# Machine-learning estimates for materials that may not exist (not simulated directly)

Q: What does ML-r2SCAN give for a neutral vacant Mg site (Va_Mg) in Y₅Mg₂Sc₅Ir₄Pd₄ [Pma2] (Mg-rich conditions)?
A: The formation enthalpy is 1.45 eV.

Task: estimate the ML-r2SCAN result for LiBC [P6̄m2].
Answer: estimated band-gap energy 0.49 eV

Q: What does ML-r²SCAN+rVV10 give for LiIn3Sb2Te2 [P-4m2] (at 300 K)?
A: The κ_lat without phonon-isotope scattering is 6.2 W/m·K.

Task: estimate the ML-rev-vdW-DF2 result for Li₄In₄SnGe₃S₁₆ [P1̄].
Answer: formation energy from the elements -0.69 eV atom⁻¹

Task: estimate the ML-r²SCAN+rVV10 result for InF₃(0001) (R3̄c) with a BaO₂(110) (I4/mmm) overlayer (remark: this method failed a lab check).
Answer: W_sep 0.76 J m⁻²

Task: estimate the ML-r2SCAN result for the YGaRu₂ (100) surface [Fm3̄m].
Answer: work function φ 3.50 eV

Task: estimate the ML-r2SCAN result for Y₄Mg₁₂Zn₆Co₆Ag₃ [C2/m].
Answer: bulk modulus B0 67 GPa

Q: What does ML-r2SCAN give for the HfRh₂Si₂ (116) surface [I4/mmm]?
A: The work function φ is 4.44 eV.